Estimates, from a fitted model

For each compound: ML-estimated band gap [electron-volts]; ML-estimated Debye temperature [K]
La3CuSnSe7 (P63) = 1.78 220
CdBi₄P₄Se = 0.59 180
monoclinic K₂In₂GeSe₆ (Cc, No. 9) = 2.31 164
Sr(OLi)F = 7.00 452
Na₂CuSbSe₂.₁S₀.₉ = 1.44 206
K₂SiSe₃ = 2.75 171
trigonal EuCd₁.₉Zn₀.₁P₂ (P-3m1, No. 164) = 1.23 262
Cs₀.₉₄Rb₀.₀₆Sn₂Cl₅ = 4.03 154
trigonal Ge₂As₂S₅ (P-3m1, No. 164) = 2.10 227
Cd₀.₄₄V₀.₀₀₀₉Se₁.₅₅₉₁ = 1.56 178
Zr₀.₉₆Hf₀.₀₄O₂ = 5.31 575
Y3O4I = 4.96 338
Ca₃GeS = 0.94 357
Ho4GaAsS9 = 2.26 288
BaTlSbSe₃ = 1.52 149
Gd4Ti3O12 (P-1) = 3.92 483
KYCdRu₂Se₇ = 0.70 193
Cd₂In₂Se₅ = 1.75 175
Co₂.₈Fe₀.₂TeO₆ = 2.23 472
ZnO₀.₈₃Te₀.₁₇ = 1.92 344
Ca₂Fe₀.₉₈Sc₀.₀₂SbO₆ = 2.29 561
SrSn7N10 = 1.71 457
AlBi2S2BrI4 = 1.42 128
B₉P₂S₂₂ = 2.91 251
InHg₄As₂.₅₈Br₃.₄₂ = 1.74 132
Al0.23Ga2.77Fe (P42/mnm) = 0.40 408
K₅SnAs₁.₈P₁.₂ = 0.99 202
Mn2Se2S9 = 2.13 237
Na4Fe0.1Mg0.9Si2Se6 = 2.40 228
GaSe₀.₇₃Te₀.₂₇ = 1.82 203
As₂Pd₃S₈ = 1.85 186
KLaGeO4 = 5.46 372